According to ML-r²SCAN, a PtTe/AlGaSb2(110) Schottky contact has an interface energy of 0.19 J/m². At the ML-r2SCANh level, Sr3CaMg4Si8As16 in I-4 (remark: without LO-TO splitting) shows a highest zone-center phonon frequency of 423 cm-1. According to ML-r²SCAN, orthorhombic Sr2U2CrGa2O11 in P2_12_12_1 has a shear modulus of 67 GPa. According to ML-r2SCAN+rVV10, orthorhombic CuSc2InS4 in Pmma has a formation energy of -1.51 eV/atom. At the ML-r²SCAN level, a-SiO2/BeO_x/a-HfO2 (remark: a learned potential made the glass; this method failed a lab check; the HfO2 is largely crystalline) shows a threshold shift of 0.054 V. According to ML-r²SCAN, cubic Ca24Si33Ge2Ru5Pt in Pn-3m has a bulk modulus of 74 GPa. At the ML-r²SCAN level, Na2Y2HgGeS7 in Pmn21 shows a shear modulus of 19.1 GPa. According to ML-r²SCAN, a neutral lithium monovacancy in cubic LiTe2 in Pa-3 (Li-rich conditions) has a formation energy of 2.32 eV. At the ML-r²SCAN level, monoclinic Ba6Ir3Ga(10-2) in P2_1/m shows a work function of 2.31 eV. At the ML-r2SCAN+rVV10 with HSE06 band edges level, CaMoO4(112) [I4_1/a] covered by PdCoO2(01-12) [R-3m] (remark: this method failed a lab check) shows an electron barrier of 1.10 eV. At the ML-r²SCAN level, tetragonal HfCo2B2 in I4/mmm shows a formation energy of -0.63 eV/atom. At the ML-r2SCAN+rVV10 level, the Ti2N(101)–Pt(001) interface (remark: this method failed a lab check) shows a work of separation of 4.74 J/m². At the ML-r²SCAN level, the (13-1) surface of Zr2TiO6 in P21/c shows an ionization energy of 7.06 eV. At the ML-r²SCAN level, tetragonal Ca2MnPt4Ge3 in P-4m2 shows a plasma frequency of 3.07 eV. At the ML-HSE06 + SOC level, the junction between In0.4375Ga0.5625As0.75Sb0.25 and HgxCd1−xS (x = 0.1875) on a (001) In0.375Al0.625As substrate (remark: this method failed a lab check) shows an electron barrier from the first layer into the second of -0.28 eV. At the ML-r²SCAN level, the (10-13) surface of CaAg5 in P6/mmm shows a surface energy of 0.90 J/m2.